Output of a DFT surrogate for materials that may not exist (not calculations)

KSnAs (C2/m)
functional: ML-r2SCAN+rVV10
effective mass of electrons: 0.259 mₑ

glassy 83.5Ga2O3-16.5TiO2 (mol%)
functional: ML-r²SCAN
remark: a learned potential made the glass
energy of formation per atom: -2.32 eV/atom

CeHSe(10-11) surface (P63/mmc)
functional: ML-r²SCAN
surface energy γ: 0.86 J/m²

lanthanum scandate (001) covered by lead (001)
functional: ML-r2SCAN+rVV10
remark: this method failed a lab check
separation work: 0.53 J/m²

Ga4Se16Sn5Th15 (C2/m)
functional: ML-r²SCAN
shear elastic modulus: 38.2 GPa

Co4Nb2Ti3V2Zr (P-42m)
functional: ML-GGA-PBEsol
shear elastic modulus: 63 GPa

brownmillerite Ba2In2O5, N at the O position (N_{O})
functional: an ML model of the study of a defect (r2SCAN+rVV10, against HSE06's band edges)
remark: further charges may be stable
E_form (mid-gap Fermi level, growth conditions favoring the defect): 2.60 eV

Rb3KIn2Br6 (C2/m)
functional: ML-r2SCAN+rVV10
m_h*: 7.6 mₑ

ZrCoBi (110) (F-43m)/IrGe4 (0001) (P3121) junction
functional: ML-r2SCAN+rVV10
remark: this method failed a lab check
ideal work of separation (W_sep): 2.61 J/m²

crystalline Hf3V on amorphous ZrO2 with 7 O/nm² between them
functional: ML-r²SCAN
remark: a learned potential made the glass; this method failed a lab check
metal gate effective work function: 3.51 eV

Hg2MgS3 (Imm2), Bi at the Mg position (Bi_{Mg})
functional: ML-r2SCAN+rVV10 with HSE06 band edges
remark: further charges may be stable
ε(+/0) − E_v: 1.53 eV

Ge3Mo5 (I4/mcm)
functional: ML-r²SCAN
orientation-averaged linear expansion coefficient α(300 K): 8.5 ×10⁻⁶ K⁻¹